Properties predicted by machine learning for possibly hypothetical materials

ML-PBEsol predicts that KAcO2 [R-3m] has an elastic shear modulus of 30.1 GPa.

ML-r2SCAN gives Ag2BeGeS2Te2 [P1] an ion-clamped dielectric constant (r²SCAN) of 8.6.

ML-r2SCAN predicts that amorphous B36H29Ca35 at 2.618 g/cm³ (remark: a learned potential made the glass) has an εs of 13.9.

ML-r2SCAN+rVV10 gives the Bi(0001)/1L GaS contact an unrelaxed work of separation W_sep of 0.21 J m-2.

ML-r2SCAN gives ordered Mg0.2Hg0.8Te [I-4] an ion-clamped dielectric constant (r²SCAN) of 11.7.

ML-r2SCAN+rVV10 predicts that amorphous La77Sr23 oxide (remark: a learned potential made the glass) has a ρ of 5.75 g cm⁻³.

ML-r2SCAN gives SiMnIrCu [R3m] an E_f of -0.37 eV per atom.

ML-r2SCAN predicts that O31SSn16 (010) [Fmm2] has a surface energy of 1.20 J m-2.

ML-r2SCAN+rVV10 predicts that the cubic ZrO2(111)/tetragonal RuO2(110) interface (remark: this method failed a lab check) has a work of separation of 1.66 J m-2.

ML-r2SCAN+rVV10 gives 49.6Y2O3–34.7HfO2–15.7Ta2O5 glass (mol%) (remark: a learned potential made the glass) an energy of formation from the elements of -3.69 eV per atom.

an ML model of a learned potential gives amorphous Si34Ti27Sc27Y12 oxynitride with 37% N a ρ of 3.83 g cm⁻³.

ML-r2SCAN gives WMo14 [I4/m] a predicted energy band gap of 0.00 eV.